Properties predicted by machine learning for materials that may not exist

We ran ML-r²SCAN+rVV10 with HSE06 band edges on monolayer MoS2 on NbS2 (remark: this method failed a lab check) and found that its Schottky barrier height for electrons is 1.74 eV. When 1L ZrNCl on a NiTe$_2$ electrode is calculated with ML-r²SCAN+rVV10 with HSE06 band edges (remark: this method failed a lab check), the Schottky barrier height for electrons is 0.25 eV. We ran ML-r²SCAN+rVV10 with HSE06 band edges on 1L antimonene on a Co(0001) electrode (remark: this method failed a lab check) and found that its Schottky barrier height for electrons is 0.79 eV. We ran ML-r²SCAN+rVV10 with HSE06 band edges on monolayer GaTe on HfSiS (remark: this method failed a lab check) and found that its Schottky barrier height for electrons is 1.14 eV. We ran ML-r²SCAN+rVV10 with HSE06 band edges on 1L WSi$_2$N$_4$ on a TiTe$_2$ electrode (remark: this method failed a lab check) and found that its Schottky barrier height for electrons is 2.00 eV. We ran ML-r²SCAN+rVV10 with HSE06 band edges on 1L ZrS$_2$ on a Cr(100) electrode (remark: this method failed a lab check) and found that its Schottky barrier height for electrons is 0.74 eV. We ran ML-r²SCAN+rVV10 with HSE06 band edges on 1L PbI$_2$ on a RuO$_2$(110) electrode (remark: this method failed a lab check) and found that its Schottky barrier height for electrons is 1.17 eV. We ran ML-r²SCAN+rVV10 with HSE06 band edges on 1L SnS on a Zn(10-10) electrode (remark: this method failed a lab check) and found that its Schottky barrier height for electrons is 0.94 eV.